Machine-learning estimates for materials that may not exist (not calculations)

Within ML-HSE06, Cu2ScAlO4 [P21/m] is found to have a static dielectric constant of 10.8. Pd(OInN)2 [P-1] was studied in ML-r²SCAN+rVV10 and HSE06, where its static dielectric constant equals 13.3. Within ML-r²SCAN+rVV10 and HSE06, SrTeSe2 [No. 6] is found to have a static dielectric constant of 26.2. Within ML-r²SCAN+U and HSE06, Cs2MnF5 [No. 123] is found to have a static dielectric constant of 6.10. In3GaS6 [No. 141] was studied in ML-r²SCAN and r²SCAN+rVV10, where its static dielectric constant equals 13.0. Within ML-r2SCAN, Rb4MgU3O12 [No. 20] is found to have a static dielectric constant of 13.3. Within ML-HSE06, ZrSn15S32 [R-3m] is found to have a static dielectric constant of 12.9. Within ML-r²SCAN and r²SCAN+rVV10, Sr5CaZn4Se10 [No. 40] is found to have a static dielectric constant of 12.0. Within ML-r²SCAN and r²SCAN+rVV10, alpha-zinc chloride is found to have a static dielectric constant of 5.12. Within ML-r²SCAN+U and HSE06, Mg2CoSiO5 [No. 12] is found to have a static dielectric constant of 8.4. Ba6La4In4As2O21 [P-1] was studied in ML-r2SCAN, where its static dielectric constant equals 27.6. ScCrS3 [No. 148] was studied in ML-r²SCAN and HSE06, where its static dielectric constant equals 16.3.